Estimates for ideal, clean interfaces

At the ML-estimated r²SCAN+rVV10 level, Ti<sub>2</sub>C (100) (Fd-3m)/ZnTe (100) (F-43m) (remark: this method failed a lab check: work of separation) shows a W<sub>sep</sub> of 1.56 J m⁻².

According to ML-estimated r²SCAN+rVV10, TiAl (101) (P4/mmm)/MgB<sub>9</sub>N (0001) (R-3m) (remark: this method failed a lab check: work of separation) has a W<sub>sep</sub> of 4.23 J m⁻².

At the ML-estimated r²SCAN+rVV10 level, FeNi (001) (P4/mmm)/Zr (0001) (P6<sub>3</sub>/mmc) shows a W<sub>sep</sub> of 3.87 J m⁻².

At the ML-estimated r²SCAN+rVV10 level, BaO<sub>2</sub> (001) (I4/mmm)/BaTe<sub>3</sub> (001) (P-42<sub>1</sub>m) shows a W<sub>sep</sub> of 0.25 J m⁻².

According to ML-estimated r²SCAN+rVV10, Y<sub>3</sub>Ge<sub>4</sub> (001) (Cmcm)/Bi<sub>2</sub>GeTe<sub>4</sub> (0001) (R-3m) (remark: this method failed a lab check: work of separation) has a W<sub>sep</sub> of 0.95 J m⁻².

According to ML-estimated r²SCAN+rVV10, Nb<sub>5</sub>B<sub>6</sub> (010) (Cmmm)/Na (110) (Im-3m) has a W<sub>sep</sub> of 1.34 J m⁻².

According to ML-estimated r²SCAN+rVV10, YCo<sub>5</sub> (10-10) (P6/mmm)/NbN (100) (Fm-3m) has a W<sub>sep</sub> of 3.17 J m⁻².

At the ML-estimated r²SCAN+rVV10 level, a film of Ta (110) on Bi<sub>2</sub>O<sub>3</sub> (010) (remark: this method failed a lab check: a work of adhesion's change between two substrates) shows a W<sub>sep</sub> of 2.17 J m⁻².

According to ML-estimated r²SCAN+rVV10, Ta<sub>3</sub>AlC<sub>2</sub> (0001) (P6<sub>3</sub>/mmc)/AlN (11-20) (P6<sub>3</sub>mc) (remark: this method failed a lab check: work of separation) has a W<sub>sep</sub> of 2.77 J m⁻².

According to ML-estimated r²SCAN+rVV10, YCu<sub>5</sub> (0001) (P6/mmm)/GeSb<sub>2</sub>Te<sub>4</sub> (0001) (R-3m) (remark: this method failed a lab check: work of separation) has a W<sub>sep</sub> of 1.45 J m⁻².

At the ML-estimated r²SCAN+rVV10 level, ScSi (010) (Cmcm)/Mo<sub>2</sub>C (101) (Pbcn) shows a W<sub>sep</sub> of 3.68 J m⁻².

At the ML-estimated r²SCAN+rVV10 level, FeNi (101) (P4/mmm)/Ir (100) (Fm-3m) shows a W<sub>sep</sub> of 5.5 J m⁻².

According to ML-estimated r²SCAN+rVV10, Tl (10-10) (P6<sub>3</sub>/mmc)/MgTiO<sub>3</sub> (01-12) (R-3) (remark: this method failed a lab check: work of separation) has a W<sub>sep</sub> of 0.51 J m⁻².

At the ML-estimated r²SCAN+rVV10 level, PbF<sub>4</sub> (001) (I4/mmm)/RbCaF<sub>3</sub> (100) (Pm-3m) shows a W<sub>sep</sub> of 0.43 J m⁻².

According to ML-estimated r²SCAN+rVV10, P63/mmc Os(10-10) on Fd-3m YRh2(100) has a W<sub>sep</sub> of 4.17 J m⁻².

At the ML-estimated r²SCAN+rVV10 level, C (0001) (P6<sub>3</sub>/mmc)/HfO<sub>2</sub> (101) (P4<sub>2</sub>/nmc) (remark: this method failed a lab check: work of separation) shows a W<sub>sep</sub> of 0.37 J m⁻².

At the ML-estimated r²SCAN+rVV10 level, R-3m HgIn(10-14) on P-3m1 ThCu2P2(10-11) (remark: this method failed a lab check: work of separation) shows a W<sub>sep</sub> of 0.91 J m⁻².

According to ML-estimated r²SCAN+rVV10, R-3m Bi4Se3(0001) on R-3m PdCoO2(01-15) has a W<sub>sep</sub> of 1.44 J m⁻².

At the ML-estimated r²SCAN+rVV10 level, Ca (110) (Fm-3m)/TiGa<sub>3</sub> (001) (I4/mmm) shows a W<sub>sep</sub> of 1.81 J m⁻².

According to ML-estimated r²SCAN+rVV10, Fm-3m Ir(111) on P63/mmc Os(10-11) has a W<sub>sep</sub> of 6.55 J m⁻².

According to ML-estimated r²SCAN+rVV10, TiAlN<sub>2</sub> (110) (P4/mmm) [rock salt (100)]/Au (110) (Fm-3m) has a W<sub>sep</sub> of 1.7 J m⁻².

At the ML-estimated r²SCAN+rVV10 level, Fd-3m HfMo2(111) on I-42d AgAlSe2(101) (remark: this method failed a lab check: work of separation) shows a W<sub>sep</sub> of 2.43 J m⁻².

According to ML-estimated r²SCAN+rVV10, LaLuO<sub>3</sub> (001) (Pnma)/CaZrO<sub>3</sub> (010) (Pnma) has a W<sub>sep</sub> of 1.64 J m⁻².

According to ML-estimated r²SCAN+rVV10, Cmcm Pd3S(001) on R-3m KBiS2(11-20) (remark: this method failed a lab check: work of separation) has a W<sub>sep</sub> of 1.22 J m⁻².